Estimates for ideal, clean interfaces

ML-predicted r2SCAN+rVV10 gives the Cmmm Ta5B6(010)/Pm-3m Sc3InN(100) interface a work of interfacial separation of 4.24 J m⁻².

ML-predicted r2SCAN+rVV10 gives P6/mmm NbAu2(10-10) on I4/mmm NbGa3(101) a work of interfacial separation of 4.2 J m⁻².

ML-predicted r2SCAN+rVV10 gives the P4/mmm CuAu(110)/P-31m BaSb2O6(11-20) interface (remark: this method failed a lab check: work of separation) a work of interfacial separation of 1.21 J m⁻².

ML-predicted r2SCAN+rVV10 gives the P6/mmm ThNi2(0001)/Fm-3m HoN(100) interface (remark: this method failed a lab check: work of separation) a work of interfacial separation of 2.37 J m⁻².

ML-predicted r2SCAN+rVV10 gives the R-3m HgIn(01-12)/Pnma IrSi(011) interface a work of interfacial separation of 1.8 J m⁻².

ML-predicted r2SCAN+rVV10 gives the Fd-3m YRh2(111)/Pbcn Mo2C(010) interface a work of interfacial separation of 3.89 J m⁻².

ML-predicted r2SCAN+rVV10 gives Fm-3m BaO(100) on P42/nmc HfO2(001) a work of interfacial separation of 0.45 J m⁻².

ML-predicted r2SCAN+rVV10 predicts that P4/nmm TaMoN(001) on Pm-3m NbO(100) has a work of interfacial separation of 3.65 J m⁻².

ML-predicted r2SCAN+rVV10 predicts that the Pm-3m HfRu(110)/R-3c LaAlO3(01-12) interface (remark: this method failed a lab check: work of separation) has a work of interfacial separation of 1.79 J m⁻².

ML-predicted r2SCAN+rVV10 predicts that the P63mc Ru7B3(0001)/Im-3m Li(111) interface has a work of interfacial separation of 3.3 J m⁻².

ML-predicted r2SCAN+rVV10 predicts that the Pm-3m ScPt3(110)/P63/mmc InSe(0001) interface (remark: this method failed a lab check: work of separation) has a work of interfacial separation of 1.36 J m⁻².

ML-predicted r2SCAN+rVV10 gives I41md NbAs(103) on Fm-3m Ca(100) a work of interfacial separation of 1.91 J m⁻².

ML-predicted r2SCAN+rVV10 predicts that the Fm-3m Ni(111)/P6/mmm YSi2(11-20) interface has a work of interfacial separation of 3.36 J m⁻².

ML-predicted r2SCAN+rVV10 predicts that the ζ-Fe2N-structured V2C(111)–Co(0001) interface (remark: this method has passed no lab check, and failed one on pairs that react) has a work of separation (WoS) of 3.9 J m⁻².

ML-predicted r2SCAN+rVV10 gives the WSi-terminated W5Si3-structured W5Si3(110)–Y(0001) interface (remark: this method has passed no lab check, and failed one on pairs that react) a work of separation (WoS) of 3.56 J m⁻².

ML-predicted r2SCAN+rVV10 gives I41/amd WB(112) on Pm-3m RuAl(100) a work of interfacial separation of 6.13 J m⁻².

ML-predicted r2SCAN+rVV10 gives the Fddd TiSi2(010)/Pm-3m ScAl3(111) interface a work of interfacial separation of 2.64 J m⁻².

ML-predicted r2SCAN+rVV10 predicts that the Pnma Pt3Ge2(001)/Pnma TiB(101) interface has a work of interfacial separation of 4.18 J m⁻².

ML-predicted r2SCAN+rVV10 gives the C2/m ZnV2O6(001)/Pbcn AlTaO4(010) interface a work of interfacial separation of 1.62 J m⁻².

ML-predicted r2SCAN+rVV10 gives the P4/mmm FeNi(100)/I4/mcm KN3(112) interface (remark: this method failed a lab check: work of separation) a work of interfacial separation of 0.58 J m⁻².

ML-predicted r2SCAN+rVV10 gives the Pm-3m RuAl(100)/Pnma SrCaGe(100) interface (remark: this method failed a lab check: work of separation) a work of interfacial separation of 2.35 J m⁻².

ML-predicted r2SCAN+rVV10 predicts that I4/mmm MoSi2(001) on Fm-3m BaS(100) (remark: this method failed a lab check: work of separation) has a work of interfacial separation of 0.74 J m⁻².

ML-predicted r2SCAN+rVV10 gives the Pm-3m LiTl(110)/Pm-3n Mo3Ge(100) interface a work of interfacial separation of 2.26 J m⁻².

ML-predicted r2SCAN+rVV10 gives the SnO2-terminated cubic perovskite-structured BaSnO3(001)–La(001) interface (remark: this method failed a lab check: a work of adhesion's change between two substrates) a work of separation (WoS) of 2.74 J m⁻².

ML-predicted r2SCAN+rVV10 predicts that Fm-3m K2S(110) on P-4m2 InGaSb2(112) [zincblende (110)] has a work of interfacial separation of 0.45 J m⁻².

ML-predicted r2SCAN+rVV10 predicts that P63/mmc C(0001) on P63/mmc LiNbO2(0001) (remark: this method failed a lab check: work of separation) has a work of interfacial separation of 0.61 J m⁻².

ML-predicted r2SCAN+rVV10 gives the Cmcm ScSi(010)/Fd-3m La2Hf2O7(110) interface (remark: this method failed a lab check: work of separation) a work of interfacial separation of 1.43 J m⁻².

ML-predicted r2SCAN+rVV10 predicts that P4/nmm HfSiS(001) on Fm-3m Cs2SnCl6(100) (remark: this method failed a lab check: work of separation) has a work of interfacial separation of 0.22 J m⁻².

ML-predicted r2SCAN+rVV10 predicts that F-43m InAs(100) on F-43m HfPdSn(100) has a work of interfacial separation of 2.47 J m⁻².

ML-predicted r2SCAN+rVV10 predicts that the P212121 As2O5(100)/I-42m Cu2ZnSiTe4(001) interface has a work of interfacial separation of 1.42 J m⁻².

ML-predicted r2SCAN+rVV10 gives the Pm-3m TbHg(110)/I4/mmm TiAl3(112) interface a work of interfacial separation of 2.4 J m⁻².

ML-predicted r2SCAN+rVV10 gives the C2/c Pd5B2(100)/Pcca BiGaO3(010) interface (remark: this method failed a lab check: work of separation) a work of interfacial separation of 1.28 J m⁻².